Surrogate-model predictions

* orthorhombic GeF₂(011) on orthorhombic CaZrO₃(010): estimated r2SCAN+rVV10 work of separation 1.37 J/m²
* monoclinic TiS₃(001) on Ruddlesden-Popper Ba₂ZrS₄(001): estimated r2SCAN+rVV10 work of separation 0.34 J/m²
* body-centered tetragonal In(110) on zircon-type HfSiO₄(101): estimated r2SCAN+rVV10 (remark: this method failed a lab check: work of separation) work of separation 0.95 J/m²
* hexagonal SrPd₅(0001) on kagome CoSn(0001): estimated r2SCAN+rVV10 work of separation 3.77 J/m²
* hexagonal ZrB₂(0001) on cubic ScPd₃(111): estimated r2SCAN+rVV10 work of separation 4.49 J/m²
* orthorhombic PtO₂(010) on cubic PbTe(110): estimated r2SCAN+rVV10 work of separation 1.77 J/m²
* cubic SrSe(100) on cubic ScNiSb(110): estimated r2SCAN+rVV10 work of separation 0.73 J/m²
* HfO₂(110) (polar orthorhombic hafnia type)–Ru(0001) interface: estimated r2SCAN+rVV10 (remark: this method failed a lab check: a work of adhesion's change between two substrates) work of separation 1.99 J/m²
* monoclinic ScNbO₄(110) on rhombohedral Ba₃W₂O₉(01-12): estimated r2SCAN+rVV10 work of separation 0.84 J/m²
* Fm-3m LaS(100) on F-43m InAs(100): estimated r2SCAN+rVV10 (remark: this method failed a lab check: work of separation) work of separation 1.51 J/m²
* cubic TiRu(110) on rhombohedral Cs₂O(0001): estimated r2SCAN+rVV10 (remark: this method failed a lab check: work of separation) work of separation 0.65 J/m²
* fcc Au(111) on A15 Nb₃Au(111): estimated r2SCAN+rVV10 work of separation 3.58 J/m²
* Td-WTe₂(001) on δ-NbN(100): estimated r2SCAN+rVV10 work of separation 1.03 J/m²
* I4/m Hf5Te4(110) on R-3m TlBiS2(10-14): estimated r2SCAN+rVV10 (remark: this method failed a lab check: work of separation) work of separation 0.87 J/m²
* tetragonal Hf₃Te₂(001) on tetragonal Ti₅Te₄(110): estimated r2SCAN+rVV10 work of separation 0.37 J/m²
* cubic ScAl₃(110) on fcc Au(100): estimated r2SCAN+rVV10 work of separation 3.32 J/m²